{"formula": "two-layer NaTe₂I slab", "xc": "ML-r2SCAN+rVV10", "remark": "this method failed a lab check", "separation energy per unit area [J/m2]": 0.286}
{"formula": "two-layer GeCl₂ slab", "xc": "ML-r2SCAN+rVV10", "remark": "this method failed a lab check", "separation energy per unit area [J/m2]": 0.208}
{"formula": "bilayer ZrGeTe4", "xc": "ML-r2SCAN+rVV10", "remark": "this method failed a lab check", "separation energy per unit area [J/m2]": 0.347}
{"formula": "bilayer NbOsO4", "xc": "ML-r2SCAN+rVV10", "remark": "this method failed a lab check", "separation energy per unit area [J/m2]": 0.445}
{"formula": "two-layer NiPS₃ slab", "xc": "ML-r2SCAN+rVV10", "remark": "this method failed a lab check", "separation energy per unit area [J/m2]": 0.276}
{"formula": "two-layer WSSe slab", "xc": "ML-r2SCAN+rVV10", "remark": "this method failed a lab check", "separation energy per unit area [J/m2]": 0.353}
{"formula": "two-layer NbCoTe₃ slab", "xc": "ML-r2SCAN+rVV10", "remark": "this method failed a lab check", "separation energy per unit area [J/m2]": 0.344}
{"formula": "two-layer MnCl₂ slab", "xc": "ML-r2SCAN+rVV10", "remark": "this method failed a lab check", "separation energy per unit area [J/m2]": 0.188}
{"formula": "two-layer AsSeBr slab", "xc": "ML-r2SCAN+rVV10", "remark": "this method failed a lab check", "separation energy per unit area [J/m2]": 0.251}
{"formula": "1T-Cd₂CS₂ bilayer", "xc": "ML-r2SCAN+rVV10", "remark": "this method failed a lab check", "separation energy per unit area [J/m2]": 0.372}
{"formula": "two-layer AcAuTe₂Se₆ slab", "xc": "ML-r2SCAN+rVV10", "remark": "this method failed a lab check", "separation energy per unit area [J/m2]": 0.339}
{"formula": "bilayer TlSiTe3", "xc": "ML-r2SCAN+rVV10", "remark": "this method failed a lab check", "separation energy per unit area [J/m2]": 0.307}
{"formula": "two-layer Au₂S slab", "xc": "ML-r2SCAN+rVV10", "remark": "this method failed a lab check", "separation energy per unit area [J/m2]": 0.357}
{"formula": "bilayer Cs2S3O10", "xc": "ML-r2SCAN+rVV10", "remark": "this method failed a lab check", "separation energy per unit area [J/m2]": 0.214}
{"formula": "two-layer CaSe slab", "xc": "ML-r2SCAN+rVV10", "remark": "this method failed a lab check", "separation energy per unit area [J/m2]": 0.304}
{"formula": "two-layer LuHSe slab", "xc": "ML-r2SCAN+rVV10", "remark": "this method failed a lab check", "separation energy per unit area [J/m2]": 0.430}